Estimates, from a fitted model

Columns: ML-estimated phonon thermal conductivity [W/(m K)]; ML-estimated bulk modulus [GPa]
strontium barium molybdenum sulfide (Sr0.96Ba0.04Mo6S8) 3.29 72
Bi1.6Sb0.4Se3 0.82 39
BaAgTl intermetallic 0.98 33
CdCr4Cu2GeSe10 2.29 72
Ta6Au0.8In6.2 intermetallic 3.66 140
chromium cobalt arsenide (CrCo4As2) 3.86 160
HfNiBi 4.00 110
P-6 Co12P7Tb2 5.2 180
silver mercury antimonide (AgHg2Sb) 0.56 51
GeP3Zr5 6.9 140
Nb0.8CoGe0.1Sb0.9 3.42 150
OsGeSb2 3.23 120
MgP2Pd2Ta 3.69 150
calcium europium ruthenium antimonide (Ca0.0288Eu0.9312Ru4Sb11.94) 1.82 100
GdPd2 2.86 120
Ge0.11Sb2Te0.89Ru 1.31 79